These calculated values have been blurred a little, so none is exact

approximate HSE06 run on 3C-SiC (F-43m), vacancy of C next to a vacancy of C finished: ε(+2/+1) referenced to the valence band edge = 1.89 eV